a film of Ga (010) on diamond-structured C (111) was studied in ML-r²SCAN+rVV10 (remark: this method failed a lab check), where its work of separation equals 0.82 J/m².
Within ML-r²SCAN+rVV10, a film of NiAl (110) on HfSi<sub>2</sub> (111) (remark: this method failed a lab check) is found to have a work of separation of 2.51 J/m².
Within ML-r²SCAN+rVV10, CoAl(110) on Ta2C(0001) (anti-CdI2 structure) (remark: this method failed a lab check) is found to have a work of separation of 5.01 J/m².
Within ML-r²SCAN+rVV10, a film of Tl (0001) on ZnTiO<sub>3</sub> (0001) (remark: this method failed a lab check) is found to have a work of separation of 0.73 J/m².
a film of Ta (110) on TaN-terminated ε-TaN-structured TaN (11−21) was studied in ML-r²SCAN+rVV10 (remark: this method failed a lab check), where its work of separation equals 3.96 J/m².
a film of K (110) on ZrO2-terminated BaZrO<sub>3</sub> (001) was studied in ML-r²SCAN+rVV10 (remark: this method failed a lab check), where its work of separation equals 0.61 J/m².
a film of La (001) on Al-terminated Ti<sub>3</sub>AlC<sub>2</sub> (0001) was studied in ML-r²SCAN+rVV10 (remark: this method failed a lab check), where its work of separation equals 2.21 J/m².
Within ML-r²SCAN+rVV10, a film of Sb (0001) on B-terminated Ta<sub>2</sub>B (001) (remark: this method failed a lab check) is found to have a work of separation of 1.40 J/m².
a film of AgMg (110) on V<sub>2</sub>C (110) was studied in ML-r²SCAN+rVV10 (remark: this method failed a lab check), where its work of separation equals 2.63 J/m².
Within ML-r²SCAN+rVV10, a film of Ba (110) on YF<sub>3</sub> (111) (remark: this method failed a lab check) is found to have a work of separation of 0.73 J/m².
Cu(111) on BeO(10−10) (wurtzite structure) was studied in ML-r²SCAN+rVV10 (remark: this method failed a lab check), where its work of separation equals 0.66 J/m².
Ag(001) on Ni2B(101) (CuAl2 structure) was studied in ML-r²SCAN+rVV10 (remark: this method failed a lab check), where its work of separation equals 2.73 J/m².
Within ML-r²SCAN+rVV10, CuZn(110) on Mo-ended MoB2(0001) (rhombohedral MoB2 structure) (remark: this method failed a lab check) is found to have a work of separation of 3.98 J/m².
Within ML-r²SCAN+rVV10, Cu3Au(111) on ZrSiO4(101) (zircon structure) (remark: this method failed a lab check) is found to have a work of separation of 1.03 J/m².
Pd(111) on Ti-ended Ti2SnC(0001) (211 MAX structure) was studied in ML-r²SCAN+rVV10 (remark: this method failed a lab check), where its work of separation equals 5.64 J/m².
a film of Ag (001) on ZrC (110) was studied in ML-r²SCAN+rVV10 (remark: this method failed a lab check), where its work of separation equals 2.39 J/m².
Bi(0001) on V2C(110) (ζ-Fe2N structure) was studied in ML-r²SCAN+rVV10 (remark: this method failed a lab check), where its work of separation equals 2.11 J/m².
Within ML-r²SCAN+rVV10, a film of Cu (111) on α-cristobalite-structured SiO<sub>2</sub> (001) (remark: this method failed a lab check) is found to have a work of separation of 1.62 J/m².
Within ML-r²SCAN+rVV10, a film of K (110) on LaPO<sub>4</sub> (001) (remark: this method failed a lab check) is found to have a work of separation of 0.46 J/m².
Sc(0001) on BeAl2O4(100) (olivine structure) was studied in ML-r²SCAN+rVV10 (remark: this method failed a lab check), where its work of separation equals 2.32 J/m².
Within ML-r²SCAN+rVV10, a film of Rh (001) on tungsten carbide-structured TaN (10−10) (remark: this method failed a lab check) is found to have a work of separation of 3.29 J/m².
Within ML-r²SCAN+rVV10, a film of CuZn (110) on V-terminated VB<sub>2</sub> (0001) (remark: this method failed a lab check) is found to have a work of separation of 4.18 J/m².
a film of Nb (110) on Pd<sub>2</sub>Si (11−21) was studied in ML-r²SCAN+rVV10 (remark: this method failed a lab check), where its work of separation equals 3.89 J/m².
Within ML-r²SCAN+rVV10, a film of Os (0001) on WSi-terminated W<sub>5</sub>Si<sub>3</sub> (110) (remark: this method failed a lab check) is found to have a work of separation of 5.45 J/m².